Values estimated by a neural network for real and hypothetical materials (not calculations)

With ML-HSE, we obtain for Al2RuO5 (space group C2/c) an estimated VBM–CBM gap of 2.1 eV.
With ML-r2SCAN, quasi-harmonic to first order, we obtain for Mn4PdO5 (space group P42/m) a direction-averaged linear expansion coefficient αL(300 K) computed with the r2SCAN functional of 7 ppm/K.
Calculations on the O_As + As_O antisite pair in orthorhombic AsO5 (space group Cmcm) (charge: 0) with ML-r2SCAN+rVV10 yield an antisite pair formation energy (nearby sites) of 4.5 eV.
With ML-r2SCAN+rVV10, we obtain for a (011)-oriented orthorhombic Sc9Sb2AsS6 surface (space group Immm) a surface energy per unit area of 1.0 J m-2.